Surrogate-model predictions

Q: What does surrogate r²SCAN+rVV10 give for P6/mmm LaZn5(0001) on I4/mmm MoSi2(110)?
A: The work of separation per unit area is 2.9 J m⁻².